compound; symmetry; method; result
Sr2ZrTe4; Pbam, orthorhombic; ML-HSE06; predicted band gap 0.8 eV
film of CaGe2O5(100) on hexagonal cadmium selenide (11-20); -; ML-r2SCAN+rVV10 with HSE06 band edges; valence band offset of CaGe2O5 with respect to CdSe -2.4 eV